Machine-learning estimates, not calculations

With ML-predicted r²SCAN+rVV10, we obtain for the interface between Al3Sc (111) and Ta-terminated aluminium diboride-structured TaB2 (0001) (remark: this method has passed no lab check, and failed one on pairs that react) a work of separation of 4 J m⁻².

Calculations on R-3m PtCoO2(01-12) on Fm-3m Ni(100) with ML-predicted r²SCAN+rVV10 yield a work of separation of 3.2 J m⁻².

With ML-predicted r²SCAN+rVV10, we obtain for the HfB12 (111) [Fm-3m]/Ga2O3 (0001) [R-3c] interface (remark: this method failed a lab check: work of separation) a work of separation of 2.1 J m⁻².

With ML-predicted r²SCAN+rVV10, we obtain for the interface between Ca (111) and antifluorite-structured Na2O (110) (remark: this method failed a lab check: a work of adhesion's change between two substrates) a work of separation of 1.1 J m⁻².

Calculations on the W (111) [Im-3m]/ZrGeTe4 (010) [Cmc2_1] interface with ML-predicted r²SCAN+rVV10 (remark: this method failed a lab check: work of separation) yield a work of separation of 2 J m⁻².

Calculations on P42/mnm SnO2(100) on P63/m Si3N4(11-20) with ML-predicted r²SCAN+rVV10 yield a work of separation of 2.2 J m⁻².

With ML-predicted r²SCAN+rVV10, we obtain for the PtGe (001) [Pnma]/Ba2ZnO3 (001) [C2/c] interface (remark: this method failed a lab check: work of separation) a work of separation of 1.3 J m⁻².

With ML-predicted r²SCAN+rVV10, we obtain for the interface between Os (0001) and wolframite-structured MgWO4 (010) (remark: this method failed a lab check: a work of adhesion's change between two substrates) a work of separation of 1 J m⁻².

With ML-predicted r²SCAN+rVV10, we obtain for the ScAl3 (100) [Pm-3m]/BaSnO3 (110) [Pm-3m] interface (remark: this method failed a lab check: work of separation) a work of separation of 2.5 J m⁻².

With ML-predicted r²SCAN+rVV10, we obtain for Pnma Co2Si(001) on P-3m1 SrMg2N2(0001) (remark: this method failed a lab check: work of separation) a work of separation of 1.6 J m⁻².

Calculations on the YPt2 (110) [Fd-3m]/Cu3TaSe4 (100) [P-43m] interface with ML-predicted r²SCAN+rVV10 (remark: this method failed a lab check: work of separation) yield a work of separation of 1.4 J m⁻².

With ML-predicted r²SCAN+rVV10, we obtain for the ZrC (100) [Fm-3m]/Ba2CaWO6 (112) [I4/m] interface (remark: this method failed a lab check: work of separation) a work of separation of 1.4 J m⁻².

Calculations on Pm-3m PrB6(111) on I41/amd Mo2N(001) with ML-predicted r²SCAN+rVV10 yield a work of separation of 2.4 J m⁻².

Calculations on the W (110) [Im-3m]/Cu2CdSiSe4 (010) [Pmn2_1] interface with ML-predicted r²SCAN+rVV10 (remark: this method failed a lab check: work of separation) yield a work of separation of 1.9 J m⁻².

With ML-predicted r²SCAN+rVV10, we obtain for I4/mmm Sm2O2Te(102) on Fm-3m AgCl(100) a work of separation of 0.9 J m⁻².

Calculations on the Sc2C (0001) [P-3m1]/Ti3Al (0001) [P6_3/mmc] interface with ML-predicted r²SCAN+rVV10 yield a work of separation of 3.1 J m⁻².